Predictions of a model fitted to DFT for materials that may not exist (not simulated directly)

Calculations on the junction between Na0.5K0.5SbO3 and YLuO3 grown on LaScO3(001) with an ML model of a dielectric-dependent hybrid + spin-orbit coupling (remark: this method failed a lab check) yield a valence band lineup (K0.5Na0.5SbO3 measured from YLuO3) of -0.84 eV.

With an ML model of a dielectric-dependent hybrid + spin-orbit coupling, we obtain for the junction between Bi0.5Y0.5ScO3 and SrHfO3 grown on Ba0.5Pb0.5Zr0.5Sn0.5O3(001) (remark: this method failed a lab check) a valence band lineup (Y0.5Bi0.5ScO3 measured from SrHfO3) of 1.14 eV.

Calculations on the junction between LaScO3 and PbZrO3 grown on SrZr0.75Ti0.25O3(001) with an ML model of a dielectric-dependent hybrid + spin-orbit coupling (remark: this method failed a lab check) yield a valence band lineup (LaScO3 measured from PbZrO3) of -0.84 eV.

Calculations on the junction between AgNbO3 and K0.5Ag0.5Ta0.25Nb0.75O3 grown on LSAT(001) with an ML model of a dielectric-dependent hybrid + spin-orbit coupling (remark: this method failed a lab check) yield a valence band lineup (AgNbO3 measured from K0.5Ag0.5Ta0.25Nb0.75O3) of 0.46 eV.

Calculations on the junction between SrTi0.5Hf0.5O3 and Ba0.5Sr0.5Zr0.75Sn0.25O3 grown on BaZrO3(001) with an ML model of a dielectric-dependent hybrid + spin-orbit coupling (remark: this method failed a lab check) yield a valence band lineup (SrHf0.5Ti0.5O3 measured from Ba0.5Sr0.5Zr0.75Sn0.25O3) of 0.43 eV.

With an ML model of a dielectric-dependent hybrid + spin-orbit coupling, we obtain for the junction between PbSnO3 and BaTiO3 grown on LaAl0.75Sc0.25O3(001) (remark: this method failed a lab check) a valence band lineup (PbSnO3 measured from BaTiO3) of 0.34 eV.

Calculations on LaAl0.75Lu0.25O3/Ba0.5Pb0.5Hf0.75Ti0.25O3 on KNbO3(001) with an ML model of a dielectric-dependent hybrid + spin-orbit coupling (remark: this method failed a lab check) yield a valence band lineup (LaAl0.75Lu0.25O3 measured from Ba0.5Pb0.5Hf0.75Ti0.25O3) of -0.40 eV.

Calculations on the junction between Sr0.5Ba0.5TiO3 and KSb0.75Nb0.25O3 grown on PrScO3(001) with an ML model of a dielectric-dependent hybrid + spin-orbit coupling (remark: this method failed a lab check) yield a valence band lineup (Ba0.5Sr0.5TiO3 measured from KNb0.25Sb0.75O3) of 0.60 eV.